{"formula": "ruthenium containing dissolved potassium at 700 kelvin", "xc": "ML-DFT (r2SCAN)", "free energy of segregation to grain boundaries [eV]": -1.71}
{"formula": "cubic MnBa₂NaH₆", "sg": "Fm3̄m, cubic", "xc": "ML-DFT (r2SCAN)", "hole mass [m_e]": 13.6}